The numbers that follow are not calculations or measurements: all are machine-learned estimates of what the specified method would give. Some random noise has been added.

This section concerns Y occupying one Si site adjacent to interstitial Sc in SiO2 (P3221), whose pairing energy (isolated neutral defects minus neutral pair, positive if bound) in ML-predicted HSE06 is 8.17 eV.
For Sb on a host lattice site at the interface of SiGe(001) with an overlayer of PdTe (remark: an idealized interface), we find the ML-predicted r2SCAN dopant segregation energy to be -1.07 eV.
For an extra C atom between lattice sites with an extra Pd atom between lattice sites as its nearest neighbour in SiGe, ML-predicted HSE06 gives the pair dissociation energy (energy needed to split the neutral pair into isolated neutral defects) as 1.26 eV.
For the binding energy (drop in energy from two distant neutral defects to one neutral pair) for Sr at a site normally held by Ge and Se substituting for Ge side by side in germanium, the ML-predicted HSE06 value is about 2.3 eV.
For Os(0001) on TiSi2(010) (C54 structure) with 0.38 ML of Si between them (remark: not checked against measurements), we find the ML-predicted r2SCAN separation energy per unit area (after relaxation, impurity kept on the side that minimizes the energy) to be 3.12 J/m2.
ML-predicted r2SCAN+rVV10 separation energy per unit area (after relaxation, impurity kept on the side that minimizes the energy) for Sb(0001) on B-ended ZrB2(0001) (aluminium diboride structure) with Mn at a coverage of 1 ML where the two meet (remark: this method has passed no lab check, and failed one on pairs that react): 2.58 J/m2.
Here the binding energy (energy released when two neutral defects form a neutral pair) for the Cr_Si substitutional defect in the first coordination shell of substitutional Mn on the Si site in SiGe is given by ML-predicted HSE06 as about 0.9 eV.
With ML-predicted r2SCAN, the energy of segregation (dopant at the optimal interface site minus dopant in the semiconductor) for an interface between YPd3 and Ge(001) containing one C atom in place of a host Ge atom (remark: an idealized interface) is 0.4 eV.
Our ML-predicted HSE06 estimate of the defect-pair binding energy for a complex of substitutional W on the Si site and a single Ru interstitial at nearest-neighbour separation in Si (remark: all defects neutral) is 1.7 eV.
For reference, the ML-predicted HSE06 neutral binding energy (referenced to the two isolated neutral defects, positive if pairing is favoured) for the nearest-neighbour configuration of a single W atom replacing Ge and P occupying one Ge site in SiGe (F-43m) is about 0.94 eV.
The value we adopt for the ML-predicted r2SCAN relaxed work of separation of a film of Au(111) on RuO2(101) (rutile structure) with C at a coverage of 1 ML at the interface (remark: not checked against measurements) is about 0.6 J/m².
ML-predicted r2SCAN | a single Hf interstitial in the interfacial region of Co/Si(001) (remark: an idealized interface) | minimum segregation energy (interface minus semiconductor interior, at the most favourable site) | -3.0 eV
Within the ML-predicted r2SCAN approximation, the segregation energy (best interface site versus semiconductor bulk, negative values favour pile-up) for one Ni atom in an interstitial position at the interface that SiGe(001) forms with LaSi2 (ThSi2 type) (remark: an idealized interface) takes the value -1.6 eV.
For reference, the ML-predicted HSE06 pair binding strength (energy by which the neutral pair lies below its separate neutral constituents) for Ti substituting for W next to substitutional Ta on the W site in monolayer WSe2 is 0.8 eV.
The ML-predicted r2SCAN data give the dopant segregation energy (positive if the dopant prefers the semiconductor interior to every interface site) for the Cl interstitial where GdSi2 meets Si(110) (remark: an idealized interface) as -6.46 eV.
Entry for one Ge atom in place of a host Si atom where Mo3Si meets Si(111) (remark: an idealized interface): ML-predicted r2SCAN segregation energy (final minus initial energy as the dopant leaves the semiconductor interior for the best interface site) = 0.0 eV.
Within the ML-predicted HSE06 approximation, the stepwise interstitial binding energy for Cl at an interstitial site bound to the Bi4V complex in Si (Fd-3m) (remark: all defects neutral) takes the value about 0.8 eV.
As for a film of AgMg(110) on TiSi-ended Ti5Si3(10-11) (Mn5Si3 structure) with P at a coverage of 0.38 ML at the interface (remark: this method has passed no lab check, and failed one on pairs that react), the interfacial work of separation with ML-predicted r2SCAN+rVV10 comes out at 1.7 J/m2.
